Machine-learning estimates, not calculations

Sr(001)/MgO(001) interface by ML-predicted r2SCAN+rVV10 (remark: this method failed a lab check: a work of adhesion's change between two substrates) -> work of separation 0.2 J/m²
β-Co(111) on a SrO(100) substrate by ML-predicted r2SCAN+rVV10 (remark: this method failed a lab check: work of separation) -> work of separation 0.9 J/m²